{"compound": "Ti3FeMg3Si2", "space_group": "P-62m", "method": "ML-r2SCAN", "energy of formation [eV/atom]": -0.25}
{"compound": "β-Al0.5In0.5GaO3/β-Al0.75In0.25GaO3 heterojunction on β-Al0.75In0.5Ga0.75O3(010)", "method": "an ML model of a dielectric-dependent hybrid + SOC", "remark": "this method failed a lab check", "electron barrier from the first layer into the second [eV]": 0.56}
{"compound": "DyAsO4", "space_group": "C2/c", "method": "ML-r2SCAN", "bulk modulus [GPa]": 144}
{"compound": "Ag(111)/Li-terminated LiAlO2(101) stack", "method": "ML-r²SCAN+rVV10", "remark": "this method failed a lab check", "work of separation [J/m²]": 0.53}